Nb(110)–ThO2(111) (fluorite structure) interface by ML-r2SCAN+rVV10 with HSE06 band edges -> n-SBH 1.70 eV
Ni(111)–SiC(11−20) (4H structure) interface by ML-r2SCAN+rVV10 with HSE06 band edges -> n-SBH 1.60 eV
Co(0001) on NaTaO3(010) (orthorhombic perovskite structure) by ML-r2SCAN+rVV10 with HSE06 band edges -> n-SBH 0.40 eV
Sn(100)–BeAl2O4(101) (olivine structure) interface by ML-r2SCAN+rVV10 with HSE06 band edges -> n-SBH 4.57 eV
Rh(111) on CeO2(111) (fluorite structure) by ML-r2SCAN+rVV10 with HSE06 band edges -> n-SBH 0.90 eV
Na(110)–MgAl2O4(001) (spinel structure) interface by ML-r2SCAN+rVV10 with HSE06 band edges -> n-SBH 1.74 eV
Pb(001)–GeO2(100) (rutile structure) interface by ML-r2SCAN+rVV10 with HSE06 band edges -> n-SBH -0.32 eV
Ag(111) on Bi2O3(−101) (bismite structure) by ML-r2SCAN+rVV10 with HSE06 band edges -> n-SBH 1.54 eV
In(101) on BaWO4(101) (scheelite structure) by ML-r2SCAN+rVV10 with HSE06 band edges -> n-SBH 2.24 eV
Fe(110) on ZrO2-ended BaZrO3(001) (cubic perovskite structure) by ML-r2SCAN+rVV10 with HSE06 band edges -> n-SBH 1.34 eV
CuPd(110)–LiYF4(112) (scheelite structure) interface by ML-r2SCAN+rVV10 with HSE06 band edges -> n-SBH 4.50 eV
V(110)–YF3(001) (β-YF3 structure) interface by ML-r2SCAN+rVV10 with HSE06 band edges -> n-SBH 3.39 eV
Pt(111)–C(110) (diamond structure) interface by ML-r2SCAN+rVV10 with HSE06 band edges -> n-SBH 3.98 eV
TiN(001) on YVO4(100) (zircon structure) by ML-r2SCAN+rVV10 with HSE06 band edges -> n-SBH 0.15 eV
CuAu(101)–ZnAl2O4(001) (spinel structure) interface by ML-r2SCAN+rVV10 with HSE06 band edges -> n-SBH 2.82 eV
Os(0001)–C(110) (diamond structure) interface by ML-r2SCAN+rVV10 with HSE06 band edges -> n-SBH 4.18 eV
NiAl(110) on HfGeO4(001) (scheelite structure) by ML-r2SCAN+rVV10 with HSE06 band edges -> n-SBH 1.73 eV
Pt(111)–KCl(001) (rock salt structure) interface by ML-r2SCAN+rVV10 with HSE06 band edges -> n-SBH 3.73 eV
Cu(001)–SrO(001) (rock salt structure) interface by ML-r2SCAN+rVV10 with HSE06 band edges -> n-SBH 2.20 eV
Sb(0001)–CaWO4(001) (scheelite structure) interface by ML-r2SCAN+rVV10 with HSE06 band edges -> n-SBH 1.40 eV
Ir(001)–SrMoO4(001) (scheelite structure) interface by ML-r2SCAN+rVV10 with HSE06 band edges -> n-SBH 1.40 eV
Ir(111) on AlPO4(10−12) (berlinite structure) by ML-r2SCAN+rVV10 with HSE06 band edges -> n-SBH 3.35 eV
Al(111)–Hf-ended SrHfO3(010) (orthorhombic perovskite structure) interface by ML-r2SCAN+rVV10 with HSE06 band edges -> n-SBH 1.73 eV
V(110) on BaSO4(001) (baryte structure) by ML-r2SCAN+rVV10 with HSE06 band edges -> n-SBH 2.74 eV